Estimates, from a fitted model

# ML-estimated energy gap [electronvolts]; ML-estimated static dielectric constant; ML-estimated modulus of rigidity [GPa]
Sn0.1Ge0.9Te is 0.62 101 19
Er4O6S6Si3 is 3.61 11.7 43
Rb2SnIBr5 is 2.20 8.0 6.1
Na0.06K0.94Ag2PS4 is 2.91 9.4 15
CsMgCl2.05Br0.95 (No. 221) is 7.70 7.2 13
CdSe0.75Te0.25 is 1.49 10.0 15
K3Pr3P4S16 is 3.14 10.8 15
PrIn2.85Bi0.15S6 is 1.21 25.9 28